Surrogate-model predictions

crystal & space group & system & method & result \\
\hline
litharge-type SnO & - & Zr replacing a Sn atom next to a Sn vacancy & surrogate HSE06 & energy released by the reaction Zr_Sn(0) + v_Sn(-2) → Zr_Sn–v_Sn(-2) 0.1 eV \\
rutile TiO2 & - & substitutional Y on the Ti site with substitutional Be on the Ti site as its nearest neighbour & ML-predicted HSE06 & binding energy (positive if they attract) (between neutral defects) 0.91 eV \\
wurtzite GaN & - & extra, interstitial gallium atom next to interstitial nickel & surrogate HSE06 & binding energy (positive if they attract) (Ga_i(+1) + Ni_i(0) + e⁻ → Ga_i–Ni_i(0)) 0.76 eV \\
baddeleyite-type HfO2 & - & complex of interstitial Li and substitutional Ta on the Hf site at nearest-neighbour separation & ML-estimated HSE06 & charge-neutral pair binding energy 0.82 eV \\
orthorhombic Si2N2O & - & Mo substituting for Si and a single N vacancy on neighbouring sites & ML-HSE06 & charge-neutral pair binding energy 2.54 eV \\
germanium & - & K at a site normally held by Ge and B substituting for Ge on neighbouring sites & surrogate HSE06 & complex binding energy for total charge 0 0.94 eV \\
monoclinic ZrO2 & - & F occupying one O site adjacent to an interstitial Cr atom & estimated HSE06 & binding energy of the neutral pair 0.68 eV \\
molybdenite (MoS2) & P63/mmc & silicon replacing a molybdenum atom paired with an O_i interstitial & surrogate HSE06 & reaction energy gain for Si_Mo(-1) + O_i(0) → Si_Mo–O_i(-1) 0.45 eV \\
2H-WS2 & P63/mmc & complex of an interstitial H atom and substitutional As on the W site at nearest-neighbour separation & ML-HSE06 & neutral complex dissociation energy 2.04 eV \\
4H-SiC & - & 1NN complex of an interstitial Cr atom with the O-on-C substitution & ML-HSE06 & binding energy, neutral complex from neutral partners 1.84 eV \\
α-quartz SiO2 & P3221 & Na at a site normally held by Si and one C atom in place of a host Si atom side by side & surrogate HSE06 & reaction energy gain for C_Si(+1) + Na_Si(+1) → C_Si–Na_Si(+2) 1.44 eV \\
fluorite CeO2 & - & first-neighbour pair formed by one Co atom in an interstitial position and the Ce monovacancy & ML-predicted HSE06 & binding energy (positive if they attract) (between neutral defects) 6.47 eV \\
zinc-blende InP & F-43m & Ga atom occupying a P site paired with O at a P site & estimated HSE06 & fixed-charge binding energy for Ga_P(+1) + O_P(+1) → Ga_P–O_P(+2) 0.19 eV \\
α-Al2O3 & - & Zr occupying one Al site and the F interstitial on neighbouring sites & estimated HSE06 & neutral binding energy 5.47 eV \\
monoclinic Ga2O3 & - & nearest-neighbor pair of a cobalt atom at an interstitial site and a molybdenum atom occupying a gallium site & ML-estimated HSE06 & binding energy for Mo_Ga(0) + Co_i(+1) → Mo_Ga–Co_i(+1) 0.12 eV \\
hafnon, HfSiO4 & - & Nb occupying one Si site directly beside Al substituting for Hf & ML-HSE06 & binding energy with the Fermi level at mid-gap 0.83 eV \\
C & Fd-3m & complex of B replacing a C atom and an O interstitial & surrogate HSE06 & energy released by the reaction B_C(-1) + O_i(0) + h⁺ → B_C–O_i(0) 1.43 eV \\
crystalline InGaZnO4, with Ga and Zn ordered in rows & - & vacancy of In next to interstitial Be & estimated HSE06 & reaction energy gain for v_In(-3) + Be_i(+2) → v_In–Be_i(-1) 4.36 eV \\
ZnTe & F-43m & F_i-F_i complex & estimated HSE06 & binding energy associated with F_i(-1) + F_i(+1) → F_i–F_i(0) 0.84 eV \\
cubic BN & - & Si substituting for N next to Cd substituting for B & ML-estimated HSE06 & binding energy (positive if they attract) (Cd_B(0) + Si_N(+2) → Cd_B–Si_N(+2)) 4.49 eV \\
HfZrO4 & Pc & Cd on Zr's site next to Sc on Hf's site, an ordered alloy & ML-HSE06 & neutral binding energy 0.69 eV \\
bixbyite Sc2O3 & - & 1NN complex of Ta substituting for Sc with an interstitial H atom & ML-HSE06 & pair binding energy (Ta_Sc(+1) + H_i(-1) → Ta_Sc–H_i(0)) 0.75 eV \\
MgO & Fm-3m & nearest-neighbour pair of a single Ti atom replacing Mg and the Te-on-O substitution & ML-predicted HSE06 & energy lowering upon pairing, Te_O(0) + Ti_Mg(+2) → Te_O–Ti_Mg(+2) 0.8 eV \\
SiGe, ordered as zinc blende (the real alloy is random) & - & N-on-Ge substitution and In occupying one Ge site on neighbouring sites & ML-predicted HSE06 & pair binding energy at total charge -2 0.15 eV \\